{"compound": "GaTi2VO8", "space_group": "Cmce", "method": "ML-r²SCAN", "hole effective mass [m_0]": 1.99}